Calculated results with some random noise added

According to approximate r2SCAN, N atom at an interstitial site [+3] in SnO2 (rutile) has a diffusion barrier (along [0 0 1]) of 0.97 eV.